Approximate values from a learned model for known or invented materials

- ZnAl2S4 (111) (Fd-3m)/ZnSe (110) (F-43m) stack: ML-r²SCAN+rVV10 (remark: this method failed a lab check) work of separation 0.8 J/m²
- CsNa5(PO4)2 (space group P2_1, No. 4): ML-r2SCAN meta-GGA (remark: without LO-TO splitting) highest zone-center phonon frequency 1082 cm⁻¹
- Lu3SCl7 (space group P3m1): ML-r²SCAN+rVV10 mean electron effective mass 1.2 electron masses
- LaFe9Ga4C (space group I4/mcm, No. 140): ML-r2SCAN meta-GGA bulk modulus 127 GPa
- interface between LaNi5 and InP (100): ML-r2SCAN meta-GGA interface energy -0.9 J/m²
- GdB12 (space group Fm-3m), (311) surface: ML-r2SCAN meta-GGA surface energy 2.9 J/m²
- amorphous Ta0.6La0.4O2.1 on 4H-SiC: ML-r²SCAN with hybrid band edges (remark: a learned potential made the glass; this method failed a lab check) electron barrier 0.4 eV
- YbPd (110) (Pm-3m)/Mg (0001) (P6_3/mmc) stack: ML-r²SCAN+rVV10 (remark: this method failed a lab check) work of separation 1.7 J/m²